Task: estimate the ML-DFT (r2SCAN) result for EuTaSe<sub>4</sub> in P2/c, #13.
Answer: estimated E<sub>g</sub> 0.00 eV

Task: estimate the ML-DFT (r2SCAN) result for Ca<sub>4</sub>Mg<sub>2</sub>Ti<sub>9</sub>Co<sub>3</sub>Pt<sub>18</sub> in P4/mmm, #123.
Answer: estimated E<sub>g</sub> 0.00 eV

Q: What does ML-DFT (r2SCAN) give for Nd<sub>3</sub>Y<sub>2</sub>Ni<sub>10</sub>Bi<sub>4</sub>P<sub>6</sub> in P-3m1, #164 (remark: 4f levels left out)?
A: The estimated E<sub>g</sub> is 0.00 eV.

Q: What does ML-DFT (r2SCAN) give for Cu2TaO2V in Amm2?
A: The estimated E<sub>g</sub> is 0.00 eV.

Q: What does ML-r²SCAN+rVV10 give for BaCaMg4In2 in P4/nmm?
A: The estimated E<sub>g</sub> is 0.00 eV.

Q: What does ML-DFT (r2SCAN) give for AuGe in P6<sub>3</sub>/mmc, #194?
A: The estimated E<sub>g</sub> is 0.00 eV.

Task: estimate the ML-DFT (r2SCAN) result for Cs<sub>2</sub>K<sub>4</sub>Zn<sub>3</sub>Sn<sub>3</sub> in Cm, #8.
Answer: estimated E<sub>g</sub> 0.54 eV

Q: What does ML-DFT (r2SCAN) give for Mg8TlIr11O6F50 in R-3?
A: The estimated E<sub>g</sub> is 0.06 eV.

Task: estimate the ML-DFT (r2SCAN) result for La<sub>5</sub>RuAg<sub>2</sub> in Pbam, #55.
Answer: estimated E<sub>g</sub> 0.00 eV

Task: estimate the ML-DFT (r2SCAN) result for K<sub>2</sub>Ba<sub>5</sub>Ta<sub>8</sub>O<sub>26</sub> in C2/m, #12.
Answer: estimated E<sub>g</sub> 2.54 eV

Q: What does ML-DFT (r2SCAN) give for Th<sub>2</sub>HfO<sub>6</sub> in P2<sub>1</sub>/c, #14?
A: The estimated E<sub>g</sub> is 4.89 eV.

Q: What does ML-DFT (r2SCAN) give for Ti<sub>3</sub>In<sub>2</sub>Al in P2<sub>1</sub>, #4?
A: The estimated E<sub>g</sub> is 0.00 eV.